Estimates for ideal, clean interfaces

We ran ML-predicted r2SCAN+rVV10 on HoHg (110) [Pm-3m] deposited on NbPd₃ (112) [I4/mmm] and found that its work of separation is 3.04 J/m².